Machine-learning estimates (not calculations)

According to ML-r2SCAN+rVV10, glassy Zr0.81La0.12Ba0.07O1.87 (remark: a learned potential made the glass) has an elastic modulus of 117 GPa.
At the ML-r2SCAN+rVV10 level, glassy silicon boron oxynitride (Si0.91B0.09O0.977N0.652) (remark: a learned potential made the glass) shows an elastic modulus of 129 GPa.